Estimated by a model fitted to DFT

At the ML-estimated r²SCAN+rVV10 level, P43212 SiO2(100) on P-3m1 Ag2BaS2(0001) shows a work of separation W_sep of 1.2 J/m².
At the ML-estimated r²SCAN+rVV10 level, Fm-3m DyH2(110) on P-3m1 Cs2PtC2(10-10) (remark: this method failed a lab check: work of separation) shows a work of separation W_sep of 0.5 J/m².
According to ML-estimated r²SCAN+rVV10, a NiGe (101) (Pnma)/RbDyS2 (0001) (R-3m) junction (remark: this method failed a lab check: work of separation) has a work of separation W_sep of 0.4 J/m².
At the ML-estimated r²SCAN+rVV10 level, a Sc2O2S (0001) (P63/mmc)/CdCN2 (01-12) (R-3m) junction shows a work of separation W_sep of 0.6 J/m².